Machine-learning estimates, not calculations

formula  space group  case  theory  result
α-Al2O3  -  Ge_Al-C_i pair  ML-predicted HSE06  binding energy of the pair in charge state 0 1.25 eV
wurtzite AlN  -  Sb at a site normally held by Al directly beside a vacancy left by a missing Al atom  surrogate HSE06  binding energy (attraction positive) for Sb_Al(+2) + v_Al(0) → Sb_Al–v_Al(+2) 0.7 eV
wurtzite GaN  -  substitutional Na on the Ga site in the first coordination shell of one Hf atom in place of a host Ga atom  ML-HSE06  reaction energy gain for Hf_Ga(+1) + Na_Ga(0) → Hf_Ga–Na_Ga(+1) 0.33 eV
4H-SiC  P63mc  one Cl atom in an interstitial position immediately neighbouring Sc on the Si sublattice  ML-HSE06  pair binding energy (Sc_Si(-1) + Cl_i(-1) → Sc_Si–Cl_i(-2)) 0.29 eV
diamond-cubic Ge  -  complex of Ga replacing a Ge atom and a Te atom occupying a Ge site  ML-predicted HSE06  binding energy for Ga_Ge(-1) + Te_Ge(+2) → Ga_Ge–Te_Ge(+1) 0.83 eV
HfZrO4  Pc  carbon in place of one oxygen atom next to sulfur at an oxygen site, an ordered alloy  estimated HSE06  binding energy (positive if they attract) (C_O(0) + S_O(0) → C_O–S_O(0)) 1.56 eV
β-Ga2O3  -  Mg_Ga-Ta_Ga complex  ML-predicted HSE06  binding energy evaluated at mid-gap 0.98 eV
alpha-quartz GeO2  -  Lu on Ge's site next to S on O's site  estimated HSE06  pair binding energy at total charge 0 1.44 eV